Estimates for ideal, clean interfaces

formula & functional & work of separation [J/m²] \\
\hline
film of CaPtO$_{3}$(011) on KSnAs(10$\bar{1}$0) & ML-predicted r²SCAN+rVV10 & 1.6 \\